According to ML-HSE06, a (10-11)-oriented surface of trigonal SrMg₂N₂ (P-3m1) (from the bulk band edges) has an ionization energy of 3.22 eV.
According to ML-HSE06, a (1-20)-oriented surface of triclinic Sc₃Sb₂Te₂PSe₉S (P-1) (from the bulk band edges) has an ionization energy of 5.95 eV.
At the ML-r2SCAN level, the (011) surface of Sr3H5At (Cmcm) (from the bulk band edges) shows an ionization energy of 4.44 eV.
According to ML-HSE06, a (110)-oriented surface of tetragonal Ba₄HfP₄ (P4₂/nmc) (from the bulk band edges) has an ionization energy of 3.31 eV.
According to ML-r2SCAN+U, a (11-20)-oriented surface of rhombohedral Ga₃O₃(PO₄) (R3m) (from the bulk band edges) has an ionization energy of 8.54 eV.
At the ML-r2SCAN+rVV10 level, a (110)-oriented surface of orthorhombic Sr₄TeSe₂S (Imma) (from the bulk band edges) shows an ionization energy of 4.68 eV.
According to ML-HSE06, the (100) surface of Sr2CaIn2P4 (C2/m) (from the bulk band edges) has an ionization energy of 4.50 eV.
According to ML-r2SCAN, a (10-11)-oriented surface of rhombohedral BaSr₄O₅ (R3m) (from the bulk band edges) has an ionization energy of 3.42 eV.
According to ML-HSE06, a (100)-oriented surface of orthorhombic barium germanate (from the bulk band edges) has an ionization energy of 7.11 eV.
According to ML-HSE06, the (012) surface of Gd2Ge2O7 (Pnma) (from the bulk band edges) has an ionization energy of 8.08 eV.
According to ML-HSE06, a (10-1)-oriented surface of monoclinic Sr₂FeAsO₆ (P2₁/c) (from the bulk band edges) has an ionization energy of 6.94 eV.
According to ML-r2SCAN+rVV10, the (100) surface of Ca3AlAs3 (Pnma) (from the bulk band edges) has an ionization energy of 3.50 eV.
According to ML-r2SCAN, a (10-1)-oriented surface of monoclinic Sc₄Sn₂GeBi₂O₁₅ (P2₁/m) (from the bulk band edges) has an ionization energy of 6.22 eV.
At the ML-r2SCAN level, a (0001)-oriented surface of rhombohedral SrGaSbO₅ (R-3) (from the bulk band edges) shows an ionization energy of 5.36 eV.
At the ML-r2SCAN level, a (110)-oriented surface of cubic magnesium selenide (MgSe) (F-43m) (from the bulk band edges) shows an ionization energy of 6.57 eV.
At the ML-r2SCAN level, the (10-1) surface of CuPbF6 (P-1) (from the bulk band edges) shows an ionization energy of 8.38 eV.
At the ML-HSE06 level, a (11-1)-oriented surface of monoclinic MoFe₂O₆ (C2/c) (from the bulk band edges) shows an ionization energy of 8.39 eV.
According to ML-HSE06, a (42-1)-oriented surface of monoclinic BaAl₄O₇ (C2/c) (from the bulk band edges) has an ionization energy of 7.29 eV.
According to ML-r2SCAN+rVV10, the (001) surface of C14H16Ag2F6Cr6O8S2 (C2/m) (from the bulk band edges) has an ionization energy of 4.65 eV.
According to ML-HSE06, the (01-11) surface of NaLiCdO2 (P3m1) (from the bulk band edges) has an ionization energy of 4.75 eV.
According to ML-HSE06, a (010)-oriented surface of triclinic CoAlF₆ (P-1) (from the bulk band edges) has an ionization energy of 11.74 eV.
At the ML-r2SCAN+rVV10 level, a (10-14)-oriented surface of rhombohedral NaDyS₂ (R-3m) (from the bulk band edges) (remark: 4f levels left out) shows an ionization energy of 5.46 eV.
At the ML-r2SCAN level, the (100) surface of GdSnVO6 (P42nm) (from the bulk band edges) shows an ionization energy of 7.50 eV.
According to ML-r2SCAN+rVV10, a (001)-oriented surface of orthorhombic BaTl₂SnS₄ (C222₁) (from the bulk band edges) has an ionization energy of 4.72 eV.